Estimates, from a fitted model

Columns: ML-estimated optical dielectric constant; ML-estimated forbidden gap [electronvolts]; ML-estimated Debye temperature θ_D [K]
Ca₂Sb₂O₄S | 4.62 2.7 280
Ge₂Cr₂Te₅ (Fm-3m) | 19.6 0.26 206
TbFe₀.₀₅Co₀.₉₅O₃ | 5.9 1.3 473
Rb₀.₉₅Tl₀.₀₅Cl | 2.25 7.0 161
CsF₂ | 2.28 3.7 143
RbGa(MoO₄)₂ (P-3m1) | 3.19 4.1 284